# Properties predicted by machine learning for materials that may not exist (not simulated directly)

We ran ML-r2SCAN+rVV10 with HSE06 band edges on a film of cubic MgPd (110) on rhombohedral AlF3 (01-12) (remark: this method failed a lab check) and found that its electron barrier is 2.57 eV.
When the Si1−xGex (x = 0.40625)–Si1−xGex (x = 0.5) heterointerface on a (110) Si0.8125Ge0.1875 substrate is calculated with ML-HSE06+SOC (remark: this method failed a lab check), the hole barrier from the first layer into the second is -0.09 eV.
When amorphous Si61Al27Ni7P5 oxide is calculated with ML-DFT (r2SCAN) (remark: a learned potential made the glass), the static dielectric constant is 4.79.
When cubic BaNaZnSb2Au (space group Pm-3m) is calculated with ML-DFT (r2SCAN), the shear modulus is 20.5 GPa.
When Sn on As's site in ZnGa2SiAs4 (space group I-42m) is calculated with ML-r2SCAN with HSE06 band edges (remark: further charges may be stable), the transition level above valence band (0/-1) is 0.51 eV.
We ran ML-r2SCAN+rVV10 on monolayer SnO in contact with Cu3Au (111) and found that its unrelaxed work of separation is 1.19 J/m².
We ran ML-DFT (r2SCAN) on rhombohedral NiAu4 (space group R-3m) and found that its formation energy is 0.06 eV/atom.
When NaLiSb2 (space group C2/m) is calculated with ML-DFT (r2SCAN), the predicted band gap is 0.00 eV.
When diffusion of interstitial Rb in orthorhombic RbTh2Pt4AuS9 (space group Amm2) (ion charge: 1, path: the easiest) is calculated with ML-HSE06 on a learned potential's paths, the migration barrier is 0.67 eV.
We ran ML-DFT (r2SCAN) on C and La on each other's sites in La18Mg2Ti8C3O42 (space group R3m) (charge: 0) and found that its energy to exchange two nearby atoms is 5.65 eV.
We ran an ML model of the study of a defect (r2SCAN, against HSE06's band edges) on Ag_i in orthorhombic Hf2B2O7 (space group Pnma) (remark: further charges may be stable) and found that its defect's formation energy in mid-gap, under the growth that favours it is 4.85 eV.
When tetragonal KCu2Ni2S3 (space group P4mm) is calculated with ML-DFT (r2SCAN), the shear modulus is 25.7 GPa.